orthorhombic ZnAlF5 (Immm) by ML-r2SCAN+U (remark: without LO-TO splitting) -> ω_max(Γ) 705 cm⁻¹